Calculated results with some random noise added

* zinc-blende InP, +1 state of the interstitial Fe atom, unpaired electrons: 3: approximate r2SCAN (remark: The search reached its limit of time before it had tried every likely hop, so a lower path is likelier than usual) kinetic barrier to long-range diffusion (in all three dimensions) 0.87 eV
* Ag, Re(Ag) diffusing via V(Ag), fcc: approximate r2SCAN (remark: The lowest form has the vacancy as far from the guest as the definition allows, so they may repel, and be kept together only by the definition) hopping barrier for long-range diffusion (in all three dimensions) 1.01 eV